Estimated by a model fitted to DFT

monoclinic ZrO2, Mo_Zr-V_O complex
functional: ML-estimated HSE06
remark: shallow levels aren't counted
+1/0 charge-state transition energy above the VBM: 3.77 eV

4H-SiC, complex of a single Mg atom replacing Si and one Pd atom in place of a host C atom at nearest-neighbour separation
functional: ML-HSE06
remark: shallow levels aren't counted
0/-1 level, VBM-referenced: 1.7 eV

zircon, ZrSiO4, Ag on Si's site next to a vacancy of O
functional: surrogate HSE06
remark: shallow levels aren't counted
thermodynamic charge transition level (0/-1) from the valence band: 1.81 eV

β-Si3N4, Ta_Si-Na_i pair
functional: estimated HSE06
remark: shallow levels aren't counted
energy of the +1/0 transition above the valence band top: 3.53 eV

monoclinic HfO₂, As at the O position next to interstitial vanadium
functional: estimated HSE
remark: shallow levels aren't counted
(4+/2+) transition level above the valence band: 1.67 eV

wurtzite BeO, In at a site normally held by Be immediately neighbouring Cd at a site normally held by Be
functional: surrogate HSE06
remark: shallow levels aren't counted
transition level for +2/+1 relative to the VBM: 0.66 eV

alpha-Al2O3, Li atom at an interstitial site beside Ge on the Al site
functional: estimated HSE06
remark: shallow levels aren't counted
transition level above valence band (+2/0): 4.98 eV

bixbyite In2O3, first-neighbour pair formed by Se substituting for O and one Mn atom in an interstitial position
functional: estimated HSE06
remark: shallow levels aren't counted
thermodynamic +2/+1 level above the valence band: 1.86 eV

C (Fd-3m), Al on C's site next to interstitial Cl
functional: estimated HSE06
remark: shallow levels aren't counted
position of the 0/-1 level above the VBM: 4.22 eV

alpha-GaN, interstitial Co next to interstitial Li
functional: ML-estimated HSE06
remark: shallow levels aren't counted
position of the +3/+2 level above the VBM: 0.87 eV

bulk hexagonal BN, complex of Y in place of one B atom and the B vacancy
functional: surrogate HSE06
remark: shallow levels aren't counted
position of the +1/0 level above the VBM: 1.42 eV

cubic CdTe, Ge on the Cd sublattice immediately neighbouring the V_Cd defect
functional: ML-HSE06
remark: shallow levels aren't counted
transition level above valence band (+2/0): 0.1 eV